Surrogate-model predictions

When the 1NN complex of Cu at a site normally held by Al with Ca at a site normally held by Al in α-Al2O3 [R-3c] is calculated with ML-estimated HSE06 (remark: shallow levels aren't counted), the -1/-2 level, VBM-referenced is 2.14 eV.

We ran ML-predicted HSE06 on the S_O-Be_i complex in monoclinic HfO2 [P21/c] (remark: shallow levels aren't counted) and found that its position of the +6/+4 level above the VBM is 1.09 eV.

When La on the Si site next to Y on the Hf site in zircon-type HfSiO4 is calculated with estimated HSE06 (remark: shallow levels aren't counted), the transition level above valence band (+2/+1) is 0.02 eV.

When the Zn_Ga-Mn_i pair in beta-Ga2O3 [C2/m] is calculated with ML-HSE06 (remark: shallow levels aren't counted), the ε(+2/+1) above the valence band maximum is 1.94 eV.

We ran ML-HSE06 on one Zn atom in place of a host Ga atom and La at a site normally held by Ga on neighbouring sites in crystalline InGaZnO4, with Ga and Zn ordered in rows (remark: shallow levels aren't counted) and found that its 0/-1 ionization level above the VBM is 0.83 eV.

When Si in place of one Hf atom beside Re on the Hf site in HfZrO4 [Pc] (an ordered alloy) is calculated with surrogate HSE06 (remark: shallow levels aren't counted), the E(-4/-5) − E_VBM is 5.42 eV.

When the Hf-on-Ga substitution and the P_Ga substitutional defect on neighbouring sites in wurtzite GaN [P63mc] is calculated with surrogate HSE06 (remark: shallow levels aren't counted), the ε(+3/+1) above the valence band maximum is 2.33 eV.

We ran ML-predicted HSE06 on Fe substituting for Mg and a single C atom replacing O on neighbouring sites in periclase (MgO) (remark: shallow levels aren't counted) and found that its +2/+1 charge-state transition energy above the VBM is 2.11 eV.

We ran surrogate HSE06 on a complex of C on the O sublattice and the O monovacancy at nearest-neighbour separation in B4 ZnO (remark: shallow levels aren't counted) and found that its energy of the 0/-1 transition above the valence band top is 2.11 eV.

We ran surrogate HSE06 on Zr on the B sublattice adjacent to a vacancy left by a missing B atom in BN [F-43m] (remark: shallow levels aren't counted) and found that its energy of the 0/-1 transition above the valence band top is 2.56 eV.

When O at a site normally held by C immediately neighbouring the Al-on-C substitution in 4H-SiC is calculated with ML-predicted HSE06 (remark: shallow levels aren't counted), the +2/+1 level, VBM-referenced is 0.47 eV.

When a vanadium interstitial paired with a titanium dopant on a zirconium site in monoclinic ZrO₂ [P2₁/c, #14] is calculated with ML-estimated DFT-HSE06 (remark: shallow levels aren't counted), the (0/-) level relative to the valence band maximum is 4.29 eV.

When N at a site normally held by C paired with Ba on the C sublattice at nearest-neighbour distance in diamond is calculated with ML-estimated HSE06 (remark: shallow levels aren't counted), the ε(0/-1) − E_V is 2.29 eV.

When a single O vacancy with one S atom in place of a host O atom as its nearest neighbour in bixbyite In2O3 is calculated with ML-predicted HSE06 (remark: shallow levels aren't counted), the location of ε(+8/+4) above the valence band edge is 0.23 eV.

We ran ML-HSE06 on a complex of B at a Sn site and a Ga atom occupying a Sn site in rutile SnO2 (remark: shallow levels aren't counted) and found that its energy of the -1/-2 transition above the valence band top is 1.54 eV.

We ran estimated HSE06 on substitutional P on the Si site adjacent to substitutional S on the N site in β-Si3N4 (remark: shallow levels aren't counted) and found that its +2/0 level, VBM-referenced is 2.56 eV.

We ran ML-predicted HSE06 on Fe on the Al sublattice next to C occupying one Al site in wurtzite AlN (remark: shallow levels aren't counted) and found that its transition level above valence band (-3/-4) is 5.4 eV.

When a complex of Mg substituting for La and Sn at a La site in A-type La2O3 is calculated with ML-estimated HSE06 (remark: shallow levels aren't counted), the +2/0 thermodynamic level (from VBM) is 0.77 eV.

We ran ML-predicted HSE06 on a complex of C at an O site and a H interstitial in wurtzite BeO (remark: shallow levels aren't counted) and found that its ε(+5/+3) above the valence band maximum is 0.34 eV.

We ran ML-estimated HSE06 on a chlorine atom at an interstitial site beside substitutional carbon on the oxygen sublattice in quartz-type GeO2 (remark: shallow levels aren't counted) and found that its E(+1/0) − E_VBM is 3.26 eV.

When C occupying one As site in the first coordination shell of a single Ta atom replacing Ga in ZB GaAs is calculated with surrogate HSE06 (remark: shallow levels aren't counted), the transition level for 0/-1 relative to the VBM is 1.24 eV.

When a nearest-neighbor pair of a Na interstitial and substitutional Se on the Si sublattice in diamond cubic Si [Fd-3m] is calculated with surrogate HSE06 (remark: shallow levels aren't counted), the transition level above valence band (+1/0) is 1.06 eV.

We ran ML-predicted HSE06 on substitutional As on the Si sublattice next to interstitial Na in low quartz (SiO2) (remark: shallow levels aren't counted) and found that its thermodynamic charge transition level (0/-2) from the valence band is 7.19 eV.

When a nearest-neighbor pair of interstitial Co and a vacancy on the Se site in 2H-WSe2 [P63/mmc] is calculated with ML-HSE06 (remark: shallow levels aren't counted), the +1/0 level relative to the VBM is 0.47 eV.